ZrRuSi deposited on Ge(111); ML-r2SCAN with HSE06 band edges (remark: this method failed a lab check); electron barrier height: 0.48 eV
LaIr2 on β-Ga2O3(001); ML-r2SCAN with HSE06 band edges (remark: this method failed a lab check); electron barrier height: 0.21 eV
CaAl2 on diamond(001); ML-r2SCAN with HSE06 band edges (remark: this method failed a lab check); electron barrier height: 4.32 eV
ZrCu5 deposited on AlN(0001); ML-r2SCAN with HSE06 band edges (remark: this method failed a lab check); electron barrier height: 2.75 eV